# Surrogate-model predictions

ML-r2SCAN with HSE06 band edges predicts that a Ru<sub>2</sub>Si contact on InGaAs<sub>2</sub>(001) (remark: this method failed a lab check) has an n-type Schottky barrier of -0.04 eV.
ML-r2SCAN+rVV10 predicts that Cd<sub>3</sub>Si<sub>3</sub>Ag<sub>6</sub>Te<sub>12</sub>S<sub>2</sub> (No. 15) has a conduction-band effective mass of 0.38 m₀.
ML-HSE06 with spin–orbit coupling predicts that MgSe0.0625Te0.9375/Hg0.5Zn0.25Mg0.25Te on CdTe(001) (remark: this method failed a lab check) has a conduction band step from the first layer to the second layer of -1.23 eV.
ML-r2SCAN meta-GGA predicts that the (110) surface of YCr<sub>2</sub>Si<sub>2</sub> (No. 139) has a work function of 3.77 eV.